Estimated by a model fitted to DFT

At the ML-estimated HSE06 hybrid DFT level, the Ge_C–F_C pair in 3C-carborundum shows a binding energy of the complex (neutral pair from neutral constituents, > 0 is attractive) of 1 eV.
At the surrogate HSE06 hybrid DFT level, Cd on Ga's site next to a vacancy of Sb in zinc-blende GaSb (F-43m) shows a binding energy of the complex (neutral pair from neutral constituents, > 0 is attractive) of 1.39 eV.
According to ML-estimated HSE06 hybrid DFT, the Te_N–S_N pair in α-gallium mononitride has a binding energy of the complex (Fermi energy at the valence band edge, > 0 is attractive) of -0.57 eV.
At the ML-estimated HSE06 hybrid DFT level, the Hᵢ–Mn_Ga pair in CuAu-I ordered In₀.₅Ga₀.₅As (modeled as an ordered alloy) shows a binding energy of the complex (Fermi energy at mid-gap, > 0 is attractive) of 0.66 eV.
According to ML-estimated HSE06 hybrid DFT, the Gaᵢ–As_P pair in zinc-blende gallium monophosphide has a binding energy of the complex (neutral pair from neutral constituents, > 0 is attractive) of 0.21 eV.
According to ML-predicted HSE06 hybrid DFT, the Nᵢ–Crᵢ pair in diamond cubic elemental silicon has a binding energy of the complex (Crᵢ¹⁺ + Nᵢ⁰ ⇌ (Crᵢ–Nᵢ)¹⁺, > 0 is attractive) of 1.46 eV.
According to ML-predicted HSE06 hybrid DFT, B on Zn's site next to N on O's site in wurtzite ZnO (P63mc) has a binding energy of the complex (neutral pair from neutral constituents, > 0 is attractive) of 2.23 eV.
At the ML-estimated HSE06 hybrid DFT level, the Niᵢ–Sc_Al pair in 2H-aluminium nitride shows a binding energy of the complex (Sc_Al⁰ + Niᵢ²⁺ ⇌ (Sc_Al–Niᵢ)²⁺, > 0 is attractive) of 0.2 eV.
At the estimated HSE06 hybrid DFT level, Ga on O's site next to N on O's site in hexagonal La2O3 (P-3m1) shows a binding energy of the complex (Fermi energy at the conduction band edge, > 0 is attractive) of -0.14 eV.
According to ML-HSE06 hybrid DFT, the Zrᵢ–Naᵢ pair in monoclinic zirconium oxide has a binding energy of the complex (Fermi level at the host's own trapped hole's level, > 0 is attractive) of -0.4 eV.
According to surrogate HSE06 hybrid DFT, the Va_Zr–Cu_Hf pair in ordered Hf₀.₅Zr₀.₅O₂ (Pc) (modeled as an ordered alloy) has a binding energy of the complex (Fermi energy at the conduction band edge, > 0 is attractive) of -1.11 eV.
At the ML-estimated HSE06 hybrid DFT level, I on F's site next to O on F's site in CaF2 (Fm-3m) shows a binding energy of the complex (I_F⁰ + O_F⁰ ⇌ (I_F–O_F)⁰, > 0 is attractive) of 1.1 eV.